# Learned estimates of DFT results for materials that may not exist

RbBa2Ta3O10 (P4/mmm) / ML-r2SCAN+rVV10 / B0 104 GPa
Cd3Si2Ag6Cl2O9 (C2/c) / ML-r²SCAN / optical permittivity ε_opt 4.5
CdMgTe2 (Pnma) / ML-r2SCAN+rVV10 (remark: without LO-TO splitting) / maximum zone-center phonon frequency (no LO-TO splitting) 289 cm^-1
Bi15Y7NaCl7O30 (R-3), Bi vacancy defect (Vac_Bi), optimal growth conditions for forming the defect / ML-r2SCAN with HSE06 band edges (remark: further charges may be stable) / formation energy ΔEf with the Fermi level at the center of the bandgap 2.0 eV
amorphous HfO2 with a Bi3Sr overlayer / ML-r²SCAN (remark: a learned potential made the glass) / rigid work of separation 1.4 J/m^2
K2Na4SbAs (P-6m2) / ML-r2SCAN+rVV10 / average electron effective mass 0.13 m_0
amorphous tantalum aluminum zirconium oxide (Ta0.59Al0.33Zr0.08O2.13) / ML-r2SCAN+rVV10 (remark: a learned potential made the glass) / energy of formation ΔEf -3.1 eV atom⁻¹
orthorhombic ZrGe2(021) on a monoclinic Ga2O3(100) substrate / ML-r2SCAN+rVV10 with HSE06 band edges (remark: this method failed a lab check) / n-type barrier height 0.4 eV
ScCo3 (Pm-3m) / ML-r²SCAN (remark: without LO-TO splitting) / maximum zone-center phonon frequency (no LO-TO splitting) 281 cm^-1
ScCu on CdZnTe2(110) / ML-r²SCAN / energy per unit interface area -0.5 J/m^2
spinel ZnAl2S4(111)/cubic Si(110) interface, fit 2 / ML-r2SCAN+rVV10 with HSE06 band edges / VBO (film relative to the substrate) -1.7 eV
amorphous silicon tantalum strontium oxide (Si0.64Ta0.23Sr0.13O1.985) / ML-r²SCAN (remark: a learned potential made the glass) / predicted bandgap with tail states 4.0 eV